# Properties predicted by machine learning for known or invented materials (not simulated directly)

1. KLiB2C2 (Pbam): ML-r2SCAN enthalpy of formation -0.17 eV/atom
2. rhombohedral Sb(0001) on a cubic CsBr(110) substrate: ML-r2SCAN+rVV10 (remark: this method failed a lab check) ideal work of separation 0.22 J/m^2